Estimates, from a fitted model

Columns: ML-estimated volume per atom [Å³ per atom]; ML-estimated enthalpy of formation [eV/atom]; ML-estimated Debye temperature θ_D [kelvins]; ML-estimated Young's modulus [GPa]; ML-estimated bulk modulus [GPa]
CaCl2O6: 14.90 -0.8 290 32.5 24.6
AsCuF4H14O8: 9.01 -1.2 360 31.7 22.9
CsC2S2NLi4F6 (space group C2/c): 15.43 -2.0 260 27.3 20.1
GaAuF6: 12.80 -1.9 260 56 29.0
tetragonal SmFe0.4AsRu0.6O0.85F0.15 (space group P4/nmm): 16.85 -2.0 310 136 112
Os3Pd5: 14.30 0.09 360 305 258
Rb5CoP2C2BrO6: 20.5 -1.8 240 35.9 30.5
H7Na2P: 11.51 -0.15 370 25.1 14.4
Tl3Fe6GeBr19: 29.7 -0.8 130 19.3 16.3
Er5HRu3: 19.69 -0.50 220 102 96
F6Ge3O9Y4: 12.72 -3.4 470 151 132
Ag4Cs2Te3: 31.5 -0.57 130 25.9 26.1
AgF20Ge3Zn3: 12.36 -2.5 320 58 37.8
O14P4Rh2Sr: 12.21 -2.2 470 121 73
NaPd2: 17.42 -0.19 270 103 103
Sm0.14Y4.86Sb3: 27.5 -1.1 250 98 69
H6C12O6: 10.71 -0.24 300 15.9 11.1
Bi3H6O14S3Ti3: 12.60 -1.7 300 64 49.2
CoLuO4: 10.91 -2.2 400 179 162
CdH3CF: 11.53 -0.58 230 22.3 18.8
FeSe6Sn2Tl: 27.6 -0.43 160 33.5 25.7
hexagonal HfMgMo3O12 (space group P63/m): 16.09 -2.4 330 74 52
CuNd2O5Sr: 13.97 -3.0 400 157 129
BCl5F2I2O2Sr9: 26.0 -2.7 230 52 40.3